Estimated by a model fitted to DFT

When the WSi-terminated W5Si3(110) (W5Si3 structure)–Pb(001) interface is calculated with surrogate r²SCAN+rVV10 (remark: this method has passed no lab check, and failed one on pairs that react), the ideal work of separation (W_sep) is 2.08 J m⁻².
When P-62m Pd2Si(0001) on P-3m1 PtTe2(0001) is calculated with surrogate r²SCAN+rVV10, the separation work is 1.3 J m⁻².
We ran surrogate r²SCAN+rVV10 on Fd-3m Bi2Ru2O7(110) on Fd-3m LuIr2(110) and found that its separation work is 3.51 J m⁻².
We ran surrogate r²SCAN+rVV10 on the cubic La(100)/ScB2(10-11) interface and found that its separation work is 2.43 J m⁻².
We ran surrogate r²SCAN+rVV10 on the SrSn(001)/Nb5B6(010) interface and found that its separation work is 2.31 J m⁻².
When the SiC2N4(110)/AgInSe2(101) interface is calculated with surrogate r²SCAN+rVV10, the separation work is 0.39 J m⁻².
When Ag(001) on Si2N2O(010) (sinoite structure) is calculated with surrogate r²SCAN+rVV10 (remark: this method failed its lab check), the ideal work of separation (W_sep) is 1.21 J m⁻².
We ran surrogate r²SCAN+rVV10 on the KO(110)/ZnSnP2(110) interface and found that its separation work is 0.69 J m⁻².
When the Cr2AlC(0001)/Na3As(0001) interface is calculated with surrogate r²SCAN+rVV10 (remark: this method failed a lab check: work of separation), the separation work is 0.85 J m⁻².
We ran surrogate r²SCAN+rVV10 on the Y-terminated YB2(0001) (aluminium diboride structure)–Ti(0001) interface (remark: this method has passed no lab check, and failed one on pairs that react) and found that its ideal work of separation (W_sep) is 2.79 J m⁻².
When the Sn(101)/ThO2(111) interface is calculated with surrogate r²SCAN+rVV10 (remark: this method failed a lab check: work of separation), the separation work is 0.51 J m⁻².
We ran surrogate r²SCAN+rVV10 on the Li(110)/Nb3Si(110) interface and found that its separation work is 1.93 J m⁻².
When the Re(0001)/Y2BiO2(001) interface is calculated with surrogate r²SCAN+rVV10, the separation work is 2.89 J m⁻².
When the Mo5Ge3(110)/Mo2B(211) interface is calculated with surrogate r²SCAN+rVV10, the separation work is 4.41 J m⁻².
We ran surrogate r²SCAN+rVV10 on the Ta(111)/NbAs(001) interface and found that its separation work is 4.61 J m⁻².
When the TiO2-terminated BaTiO3(001) (cubic perovskite structure)–Sn(100) interface is calculated with surrogate r²SCAN+rVV10 (remark: this method failed a lab check: a work of adhesion's change between two substrates), the ideal work of separation (W_sep) is 0.75 J m⁻².
When Ru(0001) on LaScO3(010) (orthorhombic perovskite structure) is calculated with surrogate r²SCAN+rVV10 (remark: this method failed a lab check: a work of adhesion's change between two substrates), the ideal work of separation (W_sep) is 1.49 J m⁻².
We ran surrogate r²SCAN+rVV10 on P4/mmm CoPt(100) on P-3m1 Sb2Te(0001) and found that its separation work is 2.26 J m⁻².
When Sr(111) on HfSi2(111) (C49 structure) is calculated with surrogate r²SCAN+rVV10 (remark: this method has passed no lab check, and failed one on pairs that react), the ideal work of separation (W_sep) is 1.93 J m⁻².
When the LaZn5(10-10)/Sr3Ti2O7(001) interface is calculated with surrogate r²SCAN+rVV10 (remark: this method failed a lab check: work of separation), the separation work is 1.03 J m⁻².
When the CoGa(110)/ZrTe3(10-1) interface is calculated with surrogate r²SCAN+rVV10, the separation work is 1.28 J m⁻².
When the V6C5(0001)/Ti6O(0001) interface is calculated with surrogate r²SCAN+rVV10, the separation work is 6.54 J m⁻².
We ran surrogate r²SCAN+rVV10 on the B-terminated MgB2(10−14) (aluminium diboride structure)–Ca(111) interface (remark: this method has passed no lab check, and failed one on pairs that react) and found that its ideal work of separation (W_sep) is 1.99 J m⁻².
We ran surrogate r²SCAN+rVV10 on the LiI(100)/CaF2(110) interface and found that its separation work is 0.62 J m⁻².